crystal  space group  system  theory  remark  result
TiN on GaN(000-1)  -  -  ML-r2SCAN with HSE06 band edges  this method failed a lab check  n-type Schottky barrier height 0.32 eV
In$_3$Pd$_2$RhY$_3$  P$\bar{6}$2m  -  ML-r2SCAN  -  formation energy per atom -0.87 eV per atom
FFe$_2$  P$\bar{3}$m1  (10$\bar{1}$0) surface  ML-r2SCAN+rVV10  -  surface formation energy 1.00 J/m^2
interface of In$_{0.3125}$Ga$_{0.6875}$As$_{0.75}$Sb$_{0.25}$ with AlAsP (6.25% P), (001) orientation, at the in-plane lattice constant of InP  -  -  ML-HSE06 + SOC  this method failed a lab check  CBM of AlAs$_{0.9375}$P$_{0.0625}$ relative to In$_{0.3125}$Ga$_{0.6875}$As$_{0.75}$Sb$_{0.25}$ 0.43 eV
fcc rhodium  -  isolated Ba impurity  ML-r2SCAN  -  enthalpy of solution from the pure element 4.06 eV
AsInS$_2$Se$_2$  C2  -  ML-r2SCAN+rVV10  -  effective hole mass 0.90 m0
Al$_2$Fe$_2$Mn  Cmmm  (010) surface  ML-r2SCAN  -  surface formation energy 1.88 J/m^2
LaYO3/LaSc0.75In0.25O3 on KTaO3(001)  -  -  an ML model of a dielectric-dependent hybrid + SOC  this method failed a lab check  CBM of LaSc$_{0.75}$In$_{0.25}$O$_3$ relative to LaYO$_3$ -0.36 eV
amorphous Co69Sc27Ta4 oxynitride with 65% N  -  -  ML-r2SCAN with HSE06's shift  a learned potential made the glass; this method failed a lab check  predicted Tauc gap 2.81 eV
GaSb/GaAs0.1875Sb0.8125 on GaAs(110)  -  -  ML-HSE06 + SOC  this method failed a lab check  CBM of GaAs$_{0.1875}$Sb$_{0.8125}$ relative to GaSb 0.08 eV
Na$_3$Se$_6$V$_2$Zr  C2/m  Zr interstitial migration, ion charge: 1, path: the easiest  ML-r2SCAN on a learned potential's paths  -  migration barrier 1.19 eV
In7Sn3Bi2  P2/m  (10-1) surface  ML-r2SCAN  -  electron work function 4.05 eV